Compound, Space group, Theory, Remark, Result
amorphous Si73Co20Ta7, -, ML-r²SCAN, a learned potential made the glass, formation energy 0.03 eV/atom
monoclinic Ba3Sc2MoO9, C2/c, ML-HSE, -, clamped-ion dielectric permittivity ε(∞) 4.52